Machine-learning estimates, not calculations

m-HfO2, complex formed by beryllium at the hafnium position and scandium at the hafnium position
functional: ML-HSE
remark: shallow levels aren't counted
E(+/0) - E_VBM: 0.64 eV